Estimates, from a fitted model

For each compound: ML-estimated linear thermal expansion coefficient [10⁻⁶/K]; ML-estimated volume per atom [Å³]; ML-estimated enthalpy of formation [eV/atom]; ML-estimated hardness H [HV]; ML-estimated modulus of compression [GPa]
Os2Fe2O7 | 5.6 10.44 -1.34 1400 250
GaPb4I3O | 23.0 32.9 -0.64 100 24
K2BaGe2O6 | 14.9 16.99 -2.31 380 51
GeO3 (#223) | 13.3 13.74 -1.08 687 46
Ba0.9Fe0.1O | 14.9 20.3 -2.72 430 74
Mo2SeO6 | 16.8 14.38 -1.65 410 44